Predictions of a model fitted to DFT for materials that may not exist (not first-principles results):

Within ML-PBEsol, rhombohedral CaHf4N5 (R-3m, #166) is found to have an electron-phonon resistivity at 300 K of 22 μΩ·cm.